# Approximate values from a learned model for materials that may not exist (not calculations)

At the ML-r2SCAN with HSE06 band edges level, the H interstitial (H_{i}) in rhombohedral LiNbO2 (lithium niobite) (R3m, No. 160) (remark: further charges may be stable) shows a transition level above valence band (+1/0) of 1.71 eV.
At the ML-r2SCAN+rVV10 with HSE06 band edges level, Te vacancy in SrTe (Fm-3m) (remark: further charges may be stable) shows a transition level above valence band (+1/0) of 2.08 eV.